melt-quenched amorphous Te-As-Nb-Se (30 at.% As, 23 at.% Nb and 7 at.% Se, balance Te) by ML-r2SCAN+rVV10 (remark: a learned potential made the glass) => energy of formation ΔEf -0.21 eV atom⁻¹
melt-quenched amorphous SiMgON (30 at.% Si, 9.5 at.% Mg, 43 at.% O and 17.6 at.% N) by ML-r2SCAN+rVV10 (remark: a learned potential made the glass) => energy of formation ΔEf -2.36 eV atom⁻¹
amorphous W67P23Pt10 by ML-r²SCAN (remark: a learned potential made the glass) => energy of formation ΔEf 0.11 eV atom⁻¹
a-Co-Si-B (16 at.% Si and 7 at.% B, balance Co) by ML-r²SCAN (remark: a learned potential made the glass) => energy of formation ΔEf -0.04 eV atom⁻¹
melt-quenched amorphous Ge-S-Si (35 at.% S and 17 at.% Si, balance Ge) by ML-r2SCAN+rVV10 (remark: a learned potential made the glass) => energy of formation ΔEf -0.14 eV atom⁻¹
melt-quenched amorphous Ge-S-Te (27 at.% S and 14 at.% Te, balance Ge) by ML-r2SCAN+rVV10 (remark: a learned potential made the glass) => energy of formation ΔEf -0.02 eV atom⁻¹
melt-quenched amorphous Si-B-Mo (14 at.% B and 9 at.% Mo, balance Si) by ML-r²SCAN (remark: a learned potential made the glass) => energy of formation ΔEf 0.26 eV atom⁻¹
melt-quenched amorphous germanium aluminum oxide (Ge0.53Al0.47O1.765) by ML-r2SCAN+rVV10 (remark: a learned potential made the glass) => energy of formation ΔEf -2.34 eV atom⁻¹
melt-quenched amorphous germanium indium zinc tantalum oxide (Ge0.39In0.27Zn0.22Ta0.12O1.705) by ML-r2SCAN+rVV10 (remark: a learned potential made the glass) => energy of formation ΔEf -1.92 eV atom⁻¹
melt-quenched amorphous SiBON (20.2 at.% Si, 19.4 at.% B, 41.6 at.% O and 18.7 at.% N) by ML-r2SCAN+rVV10 (remark: a learned potential made the glass) => energy of formation ΔEf -2.13 eV atom⁻¹
melt-quenched amorphous Fe-Zr-N-B (38 at.% Zr, 9 at.% N and 5 at.% B, balance Fe) by ML-r²SCAN (remark: a learned potential made the glass) => energy of formation ΔEf -0.21 eV atom⁻¹
amorphous Co77Nb15Y8 by ML-r²SCAN (remark: a learned potential made the glass) => energy of formation ΔEf 0.08 eV atom⁻¹
amorphous Si34N21H25C20 at 2.000 g/cm³ by ML-r2SCAN+rVV10 (remark: a learned potential made the glass) => energy of formation ΔEf -0.32 eV atom⁻¹
melt-quenched amorphous SiCaON (23.3 at.% Si, 17.6 at.% Ca, 49.1 at.% O and 10.1 at.% N) by ML-r2SCAN+rVV10 (remark: a learned potential made the glass) => energy of formation ΔEf -2.85 eV atom⁻¹
amorphous Nb76Ta24 oxynitride with 63% N by ML-r2SCAN+rVV10 (remark: a learned potential made the glass) => energy of formation ΔEf -1.83 eV atom⁻¹
amorphous Sn46Zn42Ga12 oxide by ML-r2SCAN+rVV10 (remark: a learned potential made the glass) => energy of formation ΔEf -1.72 eV atom⁻¹